Surrogate-model predictions

At the ML-estimated r²SCAN+rVV10 level, Cmce P(010) on Pnma NdRhO3(100) shows a W_sep of 0.97 J/m^2.

According to ML-estimated r²SCAN+rVV10, I41/a CaZnF4(001) on Pnma NaMgF3(010) has a W_sep of 1.31 J/m^2.